tetragonal AgHg2GaSe4 [I-42m], Pt dopant on a Ga site (Pt_Ga) by ML-r2SCAN+rVV10 with HSE06 band edges (remark: further charges may be stable) → transition level above valence band (+1/0) 0.43 eV
monolayer ZrNCl on a Cu(110) electrode by ML-r2SCAN+rVV10 with HSE06 band edges (remark: this method failed a lab check) → electron barrier 0.05 eV
LaOCl(001) (P4/nmm)/Sr3SnO(110) (Pm-3m) stack by ML-r2SCAN+rVV10 (remark: this method failed a lab check) → work of separation 0.45 J/m²
β-Ga0.75Al1.25O3/β-In0.25Al0.75GaO3 interface on a (010) β-In0.5Ga1.5O3 substrate by an ML model of a dielectric-dependent hybrid + SOC (remark: this method failed a lab check) → hole barrier from the first layer into the second -0.06 eV